# Values estimated by a neural network for real and hypothetical materials

[ML-DFT-r2SCAN] Ag alloyed with Tc (T = 600 K): free energy of segregation to grain boundaries = -0.04 eV
[ML-r2SCAN with HSE06 band edges] YC2–Cd2SeTe (001) interface (remark: this method failed a lab check): electron barrier = -0.29 eV